# Values estimated by a neural network for possibly hypothetical materials

Hf13H15NbO4 (P1, #1) by ML-DFT-HSE06 → predicted bandgap energy 0.00 eV
BaSnAs2 (I4/mcm, #140) by ML-HSEsol → predicted bandgap energy 0.22 eV
LuHO (Pnma) by ML-DFT-HSE06 → predicted bandgap energy 4.30 eV
W9Se11 (I-42m) by ML-DFT-HSE06 → predicted bandgap energy 0.13 eV
Mg2ScTaO6 (R3, #146) by ML-evGW0 → predicted bandgap energy 7.13 eV
KScGe3O8 (P-1, #2) by ML-DFT-HSE06 → predicted bandgap energy 5.36 eV
Co2SF2 (I-4m2, #119) by ML-DFT-HSE06 → predicted bandgap energy 2.97 eV
AuAl4Te7 (Cmc21, #36) by ML-DFT-HSE06 → predicted bandgap energy 0.00 eV
La2Th2UO10 (R-3m, #166) by ML-DFT-HSE06 → predicted bandgap energy 3.27 eV
Sr2ZnCoO4 (P21/m, #11) by ML-DFT-HSE06 → predicted bandgap energy 3.18 eV
In2AlO4 (Cmcm) by ML-HSEsol → predicted bandgap energy 0.07 eV
CoRhTaO6 (P42nm, #102) by ML-DFT-HSE06 → predicted bandgap energy 1.02 eV
Cs2Rb2Co2P4S15 (C2/c, #15) by ML-GW (G0W0 from r2SCAN) → predicted bandgap energy 2.61 eV
SrLaAgS3 (Cmcm, #63) by ML-DFT-HSE06 → predicted bandgap energy 2.82 eV
PbZnB2O5 (C2, #5) by ML-DFT-HSE06 → predicted bandgap energy 4.81 eV
Sr2BeP2 (Cmc21, #36) by ML-DFT-HSE06 → predicted bandgap energy 1.29 eV
BiAlSn6O16 (C2/m, #12) by ML-DD-RSH-CAM with spin-orbit coupling → predicted bandgap energy 3.34 eV
Ba2AgRuO6 (Pmmn, #59) by ML-DFT-HSE06 → predicted bandgap energy 0.47 eV
Sr3CeTe2O9 (P-3m1) by ML-DFT-HSE06 → predicted bandgap energy 0.23 eV
La8TaTe8PtRh2 (P63/mmc) by ML-DFT-HSE06 → predicted bandgap energy 0.00 eV
CsAlMoO5 (R-3, #148) by ML-DFT-HSE06 → predicted bandgap energy 4.93 eV
Rb4LiNi2VO7 (R3m, #160) by ML-DFT-HSE06 → predicted bandgap energy 3.90 eV
ScAlCl6 (C2, #5) by ML-DFT-HSE06 → predicted bandgap energy 5.13 eV
Li8PdAs7O16 (P-1, #2) by ML-DFT-HSE06 → predicted bandgap energy 2.47 eV